Surrogate-model predictions

With ML-estimated HSE06, we obtain for Ta at a site normally held by In and C at an interstitial site on neighbouring sites in CuAu-type InGaAs2 (an ordered alloy) an energy gain upon Ta_In(+1) + C_i(0) → Ta_In–C_i(+1) of 0.62 eV.